Calculated results with some random noise added

* diamond cubic Si [Fd-3m], interstitial N directly beside Sn at a site normally held by Si: approximate HSE06 binding energy (positive if they attract) (between neutral defects) 0.71 eV
* monoclinic HfO2, single Sn atom replacing Hf and F at an interstitial site side by side: approximate HSE06 (remark: Sn_Hf–F_i can rearrange into a lower defect; the host may rearrange around F_i(0); F_i can rearrange into a lower defect) neutral binding energy -0.08 eV
* cubic BN, Mg_B substitutional defect and the H interstitial on neighbouring sites: approximate HSE06 binding energy (positive if they attract) (between neutral defects) 5.45 eV
* 4H-SiC, first-neighbour pair formed by substitutional C on the Si site and one Cl atom in place of a host C atom: approximate HSE06 (remark: C_Si–Cl_C can rearrange into a lower defect) complex binding energy for total charge +3 1.7 eV
* ZrO2 [P21/c], Pd migration by the interstitial mechanism, monoclinic, charge +2: approximate HSE06 migration enthalpy (within the (1 0 0) plane) 3.26 eV
* wurtzite GaN, In_Ga-Sn_Ga complex: approximate HSE06 binding energy (positive if they attract) (Fermi level at the conduction band's bottom) 0.26 eV
* 2H-MoS2 [P63/mmc], F on S's site next to Se on S's site: approximate HSE06 binding energy (positive if they attract) (Fermi level at the valence band's top) -0.12 eV
* zinc-blende CdTe, Cd vacancy: approximate HSE06 transition level above valence band (0/-2) 0.69 eV
* β-Si3N4, complex of C on the Si site and Ti in place of one Si atom: approximate HSE06 transition level above valence band (+1/0) 0.73 eV
* InGaZnO4 [P2/m], Sn replacing an In atom next to a missing In atom, an ordered alloy: approximate HSE06 (remark: Sn_In–v_In(+2) can rearrange into a lower defect; the host may rearrange around Sn_In–v_In(+2); a lower state of Sn_In–v_In(+2) may be missing; the host may rearrange around v_In(0)) binding energy for Sn_In(+1) + v_In(0) + h⁺ → Sn_In–v_In(+2) 0.6 eV
* rhombohedral LaAlO3, N_O-H_i complex: approximate HSE06 charge-conserving binding energy for N_O(+4) + H_i(+1) → N_O–H_i(+5) -0.24 eV
* anatase TiO2 [I41/amd], Y_Ti-Y_Ti complex: approximate HSE06 (remark: the host may rearrange around Y_Ti–Y_Ti(+1); the host may rearrange around Y_Ti(+1)) binding energy (positive if they attract) (Y_Ti(0) + Y_Ti(+1) → Y_Ti–Y_Ti(+1)) 0.46 eV
* alpha-Al2O3 [R-3c], hafnium in place of one aluminum atom next to a nitrogen atom occupying an oxygen site: approximate HSE06 transition level above valence band (+1/0) 2.24 eV
* SiGe [F-43m], vanadium migration by the interstitial mechanism, ordered zinc-blende, charge +2, unpaired electrons: 3: approximate HSE06 ΔEm for 3D migration 1.61 eV
* wurtzite AlN, scandium replacing an aluminum atom beside hafnium replacing an aluminum atom: approximate HSE06 binding energy (positive if they attract) (Hf_Al(0) + Sc_Al(0) → Hf_Al–Sc_Al(0)) 0.51 eV
* α-quartz SiO2, substitutional hafnium on the silicon sublattice paired with magnesium at a silicon site: approximate HSE06 complex binding energy for total charge -1 0.52 eV